Machine-learning estimates:

CaMn2PO4 [C2] / ML-r²SCAN+U / electron effective mass: 0.8 electron masses
a-B89Zr11 / ML-r²SCAN (remark: a learned potential made the glass) / density: 5.1 g/cm³
CrSi in contact with N-terminated diamond(110) / ML-r²SCAN / interface energy: 5.1 J/m²
La3Cu2Au [P-3m1], Au_Cu–Cu_Au double antisite, charge: 0 / ML-r²SCAN / energy to exchange two nearby atoms: -0.1 eV
TlSc(AsO4)2 [I-4m2], at 300 K / ML-r²SCAN / isotopically pure lattice thermal conductivity: 4 W/(m K)
W3Hf5 [Cmmm] / ML-r²SCAN / formation energy: 0.1 eV per atom
Dy3Lu2BeIn3O13 [P-1], (113)-oriented surface / ML-r²SCAN (remark: 4f levels left out) / ionization energy: 5.9 eV
In0.8125Al0.1875Sb/Al0.5625Ga0.4375Sb on CdTe(110) / ML-HSE06 with spin–orbit coupling (remark: this method failed a lab check) / electron barrier from the first layer into the second: 0.2 eV
CoPtInO4 [Imma] / ML-r²SCAN / estimated band gap: 0.3 eV
Sc4Ga3O9(AsO4) [R3] / ML-r²SCAN+rVV10 / bulk modulus: 160 GPa
LiSc2NbN4 [Fmm2] / ML-r²SCAN / shear modulus: 123 GPa
R-3c Al2O3(0001) on R-3c Al2O3(11-23) / ML-r²SCAN+rVV10 with HSE06 band edges / valence offset (film less substrate): -0.1 eV
Ga0.625Al0.375As/AlSb interface, (001) orientation, at the in-plane lattice constant of InAs0.4375P0.5625 / ML-HSE06 with spin–orbit coupling (remark: this method failed a lab check) / electron barrier from the first layer into the second: 0.6 eV
high-pressure orthorhombic FeP4, V_Fe migration, ion charge: 3, path: the easiest / ML-r²SCAN+rVV10 on a learned potential's paths / migration barrier: 2.9 eV
Al2TeO6 [P42/mnm], (110)-oriented surface / ML-r²SCAN / ionization energy: 7.7 eV
LaIr2Zn2 [I4/mmm] / ML-r²SCAN / estimated band gap: 0.0 eV